These calculated values have been blurred a little, so none is exact

When P at a Si site next to a F atom at an interstitial site in α-quartz SiO2 is calculated with approximate HSE06 (remark: P_Si–F_i(0) is lower with its parts further apart; F_i can rearrange into a lower defect), the binding energy, neutral complex from neutral partners is 5.19 eV.
When a nearest-neighbor pair of substitutional Sn on the Ga sublattice and C replacing a Ga atom in wurtzite GaN is calculated with approximate HSE06, the binding energy, neutral complex from neutral partners is 1.48 eV.
We ran approximate HSE06 on a Lu atom occupying a Hf site paired with a S atom occupying an O site in monoclinic HfO2 (remark: the host may rearrange around Lu_Hf–S_O(+5); Lu_Hf–S_O(+5) may not be converged; the host may rearrange around S_O(+6); S_O(+6) may not be converged; a level of Lu_Hf–S_O may be missing) and found that its reaction energy gain for Lu_Hf(-1) + S_O(+6) → Lu_Hf–S_O(+5) is 1.65 eV.
We ran approximate HSE06 on one Ni atom in an interstitial position as a nearest neighbour of one B atom in place of a host Si atom in diamond cubic Si (space group Fd-3m) and found that its binding energy (positive if they attract) (B_Si(-1) + Ni_i(0) + h⁺ → B_Si–Ni_i(0)) is 0.56 eV.
We ran approximate HSE06 on N on C's site next to P on C's site in diamond and found that its defect-pair binding energy for N_C(0) + P_C(+1) → N_C–P_C(+1) is 0.31 eV.
When the 1NN complex of the S_C substitutional defect with the Si monovacancy in 4H-SiC is calculated with approximate HSE06 (remark: S_C–v_Si can rearrange into a lower defect; v_Si can rearrange into a lower defect), the binding energy when E_F lies at mid-gap is 3.63 eV.
We ran approximate HSE06 on P on Te's site next to a vacancy of Cd in cubic CdTe (remark: P_Te–v_Cd(+3) can rearrange into a lower defect; P_Te–v_Cd can rearrange into a lower defect; the host may rearrange around P_Te(+1)) and found that its binding energy (positive if they attract) (P_Te(+1) + v_Cd(0) + 2 h⁺ → P_Te–v_Cd(+3)) is 2.43 eV.
When a C atom occupying an Al site next to Ge in place of one Al atom in sapphire (Al2O3) is calculated with approximate HSE06, the binding energy associated with C_Al(0) + Ge_Al(+1) → C_Al–Ge_Al(+1) is 1.22 eV.
When Al on In's site next to Mo on In's site in bixbyite In2O3 (space group Ia-3) is calculated with approximate HSE06, the complex binding energy with E_F at the host's own trapped hole's level is -0.3 eV.
When F on O's site next to F on O's site in cubic Y2O3 is calculated with approximate HSE06, the complex binding energy with E_F at the conduction band's bottom is -0.17 eV.
We ran approximate HSE06 on a nearest-neighbor pair of an yttrium atom occupying a germanium site and an aluminum atom occupying a germanium site in α-quartz GeO2 (space group P3121) (remark: Al_Ge–Y_Ge can rearrange into a lower defect; the host may rearrange around Al_Ge–Y_Ge(+2); Y_Ge can rearrange into a lower defect; the host may rearrange around Y_Ge(+2); a lower state of Y_Ge(+2) may be missing) and found that its binding energy (positive if they attract) (Al_Ge(0) + Y_Ge(+2) → Al_Ge–Y_Ge(+2)) is 0.29 eV.
We ran approximate HSE06 on a V_Zr vacancy next to a H_i interstitial in monoclinic ZrO2 (remark: v_Zr can rearrange into a lower defect) and found that its binding energy (positive if they attract) (v_Zr(-4) + H_i(+1) → v_Zr–H_i(-3)) is 2.44 eV.